Learned estimates of DFT results (not first-principles results).

[ML-HSE] monoclinic Be3 Ge1 N5 P1 [C2, No. 5]: estimated VBM–CBM gap = 5.07 eV
[ML-HSE] triclinic Fe1 Ge1 Si30 [P1, No. 1]: estimated VBM–CBM gap = 0.82 eV
[ML-HSE] rhombohedral AlHf3N5 (aluminum hafnium nitride) [R-3m, No. 166]: estimated VBM–CBM gap = 1.55 eV
[ML-HSEsol] orthorhombic As1 In3 Li2 Si2 [Imm2, No. 44]: estimated VBM–CBM gap = 0.79 eV
[ML-HSE] orthorhombic GdAlNb2O6 (gadolinium aluminum niobium oxide) [Ima2, No. 46]: estimated VBM–CBM gap = 2.27 eV
[ML-DD-r²SCANH with spin-orbit coupling] monoclinic NaSc2AgTe4 (sodium scandium silver telluride) [C2, No. 5]: estimated VBM–CBM gap = 1.02 eV
[ML-HSE] orthorhombic BiAuSc2O6 (bismuth gold scandium oxide) [Imma, No. 74]: estimated VBM–CBM gap = 2.27 eV
[ML-HSE] rhombohedral Mo1 Se4 Te4 W3 [R3, No. 146]: estimated VBM–CBM gap = 1.04 eV
[ML-HSE] Li5Lu2Cu3Te2Se5 [P21/c]: estimated VBM–CBM gap = 2.05 eV
[ML-HSE] monoclinic FrK4Cl5 (francium potassium chloride) [Cm, No. 8]: estimated VBM–CBM gap = 6.01 eV
[ML-HSE] tetragonal cesium perrhenate [I41/amd, No. 141]: estimated VBM–CBM gap = 5.86 eV
[ML-DD-r²SCANH with spin-orbit coupling] Ag4V2O7 [C2/c]: estimated VBM–CBM gap = 3.02 eV
[ML-HSE] trigonal KNaCuF6 (potassium sodium copper fluoride) [P312, No. 149]: estimated VBM–CBM gap = 2.05 eV
[ML-HSE] tetragonal Cs1 O3 Te1 [P42/m, No. 84]: estimated VBM–CBM gap = 3.04 eV
[ML-DD-r²SCANH with spin-orbit coupling] orthorhombic Ca1 Mg4 P1 S1 Te6 [Pbcm, No. 57]: estimated VBM–CBM gap = 1.08 eV
[ML-HSE] Y7Al8ThO24 [Pm]: estimated VBM–CBM gap = 1.75 eV
[ML-HSE] tetragonal Ca2AgGaTe4 (calcium silver gallium telluride) [I-42m, No. 121]: estimated VBM–CBM gap = 2.03 eV
[ML-HSE] tetragonal C18H10F6 [I41/a, No. 88]: estimated VBM–CBM gap = 4.94 eV
[ML-HSE] Fr4KSi5 [I4/m]: estimated VBM–CBM gap = 1.40 eV
[ML-DD-r²SCANH] cubic thulium(III) oxide [I213, No. 199] (remark: 4f levels left out): estimated VBM–CBM gap = 6.76 eV
[ML-HSE] tetragonal ScAl4Sb5 (scandium aluminum antimonide) [I4/mmm, No. 139]: estimated VBM–CBM gap = 0.00 eV
[ML-evGW0] RbHf2(AsO4)3 [R-3c]: estimated VBM–CBM gap = 8.07 eV
[ML-HSE] SrH10PbC6O4 [Cm]: estimated VBM–CBM gap = 4.60 eV
[ML-HSE] TlGdNiF6 [P21/m]: estimated VBM–CBM gap = 5.53 eV
[ML-HSE] tetragonal Ba2 Cs2 F19 In1 Mg2 Pd2 [P4mm, No. 99]: estimated VBM–CBM gap = 2.97 eV
[ML-HSE] cubic Zn3MnTe4 (zinc manganese telluride) [P-43m, No. 215]: estimated VBM–CBM gap = 2.45 eV
[ML-HSEsol] NaCaEuMoO6 [Pna21]: estimated VBM–CBM gap = 3.18 eV
[ML-HSE] rhombohedral Pt3Co3Bi8 intermetallic [R-3m, No. 166]: estimated VBM–CBM gap = 0.00 eV
[ML-HSE] orthorhombic ZnH12C14N2O6 [Pmn21, No. 31]: estimated VBM–CBM gap = 3.92 eV
[ML-HSE] monoclinic NaSr2OsO6 (sodium strontium osmium oxide) [P21/c, No. 14]: estimated VBM–CBM gap = 1.14 eV
[ML-HSE] cubic CuFe4GaSi8 (copper iron gallium silicide) [F-43m, No. 216]: estimated VBM–CBM gap = 0.00 eV
[ML-HSE] tetragonal Mn3Rh2F12 (manganese rhodium fluoride) [P-421m, No. 113]: estimated VBM–CBM gap = 3.02 eV